Machine-learning estimates for known or invented materials:

With ML-DFT (r2SCAN), we obtain for CoGeRu2Sn2 in No. 12 an unscreened plasma frequency of 2.93 eV.
Calculations on the Va_O defect in B2BeNa2O5 in No. 4 with ML-hybrid DFT (HSE06) (remark: further charges may be stable) yield a (+/0) donor level above the valence band of 3.40 eV.